Learned estimates of DFT results for materials that may not exist (not calculations)

MgTe2F10 (space group Ibam)
functional: ML-r2SCAN+rVV10
widest phonon gap: 18 cm-1

Zn₃Ge₃TeSe₃O₂ (space group P3m1)
functional: ML-r2SCAN+rVV10
widest phonon gap: 132 cm-1

KSrAsO4·8H2O (space group I41md)
functional: ML-r2SCAN
widest phonon gap: 1514 cm-1

Cu₄Al₄NbTa₃O₂₀ (space group R3m)
functional: ML-r2SCAN
widest phonon gap: 25 cm-1

NiBa₃F₈ (space group I4/mmm)
functional: ML-r2SCAN
widest phonon gap: 15 cm-1

Ga₆Ru₅Mn (space group Immm)
functional: ML-r2SCAN
widest phonon gap: 0 cm-1

Hg₂Cr₂TeO₁₁ (space group P4mm)
functional: ML-r2SCAN+U
widest phonon gap: 196 cm-1

Al₄Zn₅Ag (space group C2/m)
functional: ML-r2SCAN
widest phonon gap: 9 cm-1

Ba3Sc3Al2Cu3Se11 (space group P63)
functional: ML-r2SCAN
widest phonon gap: 63 cm-1

AuHf (space group P4/nmm)
functional: ML-r2SCAN
widest phonon gap: 2 cm-1

Al₈Bi₂O₁₅ (space group P2₁)
functional: ML-r2SCAN
widest phonon gap: 7 cm-1

Ca₂BAlO₅ (space group Cmc2₁)
functional: ML-r2SCAN
widest phonon gap: 81 cm-1